- Mg2Sn2As3P (#5), neutral Va_Mg, Mg-rich: ML-r²SCAN formation energy E_f 3.92 eV
- MnAl3Ge (#1), neutral Va_Mn, Mn-rich: ML-r²SCAN formation energy E_f 1.40 eV
- Cu2ZnGeS4 (#121), neutral Va_Zn, Zn-rich: ML-r²SCAN formation energy E_f 2.03 eV
- Be3TaN3 (#187), neutral Va_N, N-rich: ML-r²SCAN formation energy E_f 4.69 eV
- LiCdCl3 (#11), neutral Va_Li, Li-rich: ML-r²SCAN formation energy E_f 5.18 eV
- Y2MgRh3 (#12), neutral Va_Mg, Mg-rich: ML-r²SCAN formation energy E_f 2.53 eV
- Be24C9Sb4 (#87), neutral Va_Sb, Sb-rich: ML-r²SCAN formation energy E_f 2.69 eV
- CsRb7Au2O (#6), neutral Va_O, O-rich: ML-r²SCAN formation energy E_f 3.58 eV
- AlHf3N5 (#63), neutral Va_N, N-rich: ML-r²SCAN formation energy E_f 2.84 eV
- Zn3O2Te (#1), neutral Va_Te, Te-rich: ML-r²SCAN formation energy E_f 2.28 eV
- CuSbS (Pnma), neutral S vacancy, S-rich: ML-r²SCAN formation energy E_f 1.87 eV
- Ta2Mn2SnSb2O14 (#6), neutral Va_Ta, Ta-rich: ML-r²SCAN formation energy E_f 11.36 eV